Surrogate-model predictions

Task: estimate the ML-estimated r2SCAN+rVV10 result for orthorhombic Ca₂SiO₄(100) on tetragonal BaTiO₃(110).
Answer: work of separation 1.11 J/m²

Q: What does ML-estimated r2SCAN+rVV10 give for orthorhombic RuGa₂(001) on γ-AgI(111)A?
A: The work of separation is 0.95 J/m².

Task: estimate the ML-estimated r2SCAN+rVV10 result for P63/mmc Ru(10-11) on Fd-3m ZrW2(111).
Answer: work of separation 6.24 J/m²

Task: estimate the ML-estimated r2SCAN+rVV10 result for CsCl-type TbZn(100) on orthorhombic TlAgTe(001) (remark: this method failed a lab check: work of separation).
Answer: work of separation 2.15 J/m²